Source of all values: a machine-learned model estimating the named method's output, not calculations or measurements. Some random noise has been added.

Here the interstitial-to-cluster binding energy for Ge containing one S atom in an interstitial position attached to a monovacancy with two Sb substituted in its first shell (remark: all defects neutral) is given by ML-HSE06 as 2.1 eV.
We consider Pb(001)/TaSi2(10-11) (C40 structure) with N impurities at 6.3e14 cm⁻² between film and substrate (remark: not checked against measurements), for which the ML-r2SCAN interfacial work of separation is about 0.62 J/m2.
Within the ML-HSE06 approximation, the binding energy (separated minus paired, all defects neutral) for interstitial B as a nearest neighbour of S at a site normally held by Ge in germanium takes the value about 2.9 eV.
Within the ML-r2SCAN approximation, the segregation energy (best interface site versus semiconductor bulk, negative values favour pile-up) for interstitial Zn in the interfacial region of Hf (hcp)/SiGe(001) (remark: an idealized interface) takes the value -2.2 eV.
For C occupying one Si site at the junction of Os and Si(111) (remark: an idealized interface), the bulk-to-interface transfer energy (dopant energy at the best interface site minus that in the semiconductor) at the ML-r2SCAN level of theory is -1.1 eV.
For the stepwise interstitial binding energy for a single Ni interstitial attached to the vacancy-centred Ga4V cluster in silicon (remark: all defects neutral), the ML-HSE06 value is 1.5 eV.
Q: What is the ML-HSE06 neutral-pair binding energy for a single Co atom replacing In directly beside the Au-on-Ga substitution in InGaZnO4? A: 0.5 eV.
Modelling NbGe2 (CrSi2 type) on Si(111) with one Mg atom in place of a host Si atom at the interface (remark: an idealized interface) with ML-r2SCAN, one finds that the energy of segregation (dopant at the optimal interface site minus dopant in the semiconductor) is -3.2 eV.
Evaluating the work of separation (relaxed, with the impurity staying on whichever surface gives the lower energy) for ZrC(110) (rock salt structure) coated with Ru(0001), with 6.4 atoms of F per square nanometre at the boundary (remark: not checked against measurements) with ML-r2SCAN gives 1.2 J/m².
At the ML-r2SCAN level, the impurity-modified work of separation for the CuAu(101)/rock salt-type TaC(001) interface after the addition of H at 2/3 monolayer coverage (remark: not checked against measurements) is 0.7 J/m².
What does ML-HSE06 give for the neutral-pair binding energy of Au at an interstitial site adjacent to an interstitial Co atom in monoclinic HfO2? about 2.40 eV.
For Nb on the Si sublattice directly beside the Sr-on-Si substitution in silicon, we find the ML-HSE06 pair dissociation energy (energy needed to split the neutral pair into isolated neutral defects) to be 3.4 eV.
The ML-r2SCAN number for the bulk-to-interface segregation energy of a single Mo interstitial at the interface between Yb and Si(111) (remark: an idealized interface) is -1.6 eV.
ML-r2SCAN puts the dopant segregation energy for Mo at an interstitial site located at the SiGe(110)/Ti5Ge3 boundary (remark: an idealized interface) at -1.8 eV.
Evaluating the segregation energy (minimum dopant energy over interface sites minus its energy within the semiconductor) for Zn on the Si sublattice at the interface of Pt3In on Si(110) (remark: an idealized interface) with ML-r2SCAN gives -2.0 eV.
